Values estimated by a neural network for possibly hypothetical materials:

With ML-DFT (r2SCAN), we obtain for thallium in copper at 400 K a free energy change per solute atom on segregation from the bulk to grain boundaries of -0.77 eV.
With ML-r2SCAN+U and HSE06, we obtain for monoclinic HgKF<sub>5</sub> [C2/c] a high-frequency dielectric constant of 2.87.
Calculations on orthorhombic CdZnSe<sub>2</sub> [Pnma] with ML-r2SCAN+rVV10 yield a shear modulus of 18.4 GPa.
Calculations on the Mg<sub>x</sub>Cd<sub>1−x</sub>S (x = 0.5625)–In<sub>x</sub>Al<sub>1−x</sub>Sb (x = 0.4375) heterointerface, pseudomorphic on GaSb(001) with ML-HSE06 + SOC (remark: this method failed a lab check) yield a conduction band offset (In<sub>0.4375</sub>Al<sub>0.5625</sub>Sb relative to Mg<sub>0.5625</sub>Cd<sub>0.4375</sub>S) of 0.57 eV.
Calculations on the (231) surface of Ti3P [I-4] with ML-DFT (r2SCAN) yield a surface energy γ of 2.19 J m-2.
With ML-DFT (r2SCAN), we obtain for the (11-20) surface of LiCeHf2Cr2Si4 [R3m] an electron work function of 3.99 eV.
With ML-r2SCAN+rVV10, we obtain for a two-layer Cr<sub>2</sub>S<sub>2</sub>Se slab (remark: this method failed a lab check) a separation work of 0.345 J m-2.
Calculations on the In(001)–single-layer α-In<sub>2</sub>Se<sub>3</sub> (tetrahedral In down) interface with ML-r2SCAN+rVV10 with HSE06 band edges (remark: this method failed a lab check) yield a barrier height Φ<sub>Bn</sub> of 0.15 eV.